orthorhombic Sc₂SbMo₂O₆(010) surface (space group Ima2) by ML-r2SCAN+rVV10 → surface formation energy 0.96 J m⁻²